Machine-learning estimates, not calculations

## zircon-type ZrSiO$_{4}$, Ta$_\text{i}$ migration, 3+ charge state
ML-predicted DFT (r2SCAN) results
migration barrier: 0.99 eV